Estimated by a model fitted to DFT

Within ML-hybrid DFT (HSE06), migration of the Ta interstitial in zircon-type hafnium silicate in I41/amd, no. 141 (q=+1) is found to have a migration barrier of 0.68 eV.
Ag migration by the interstitial mechanism in Ge in Fd-3m (diamond-cubic, charge 0) was studied in estimated DFT (r2SCAN), where its migration barrier equals 0.28 eV.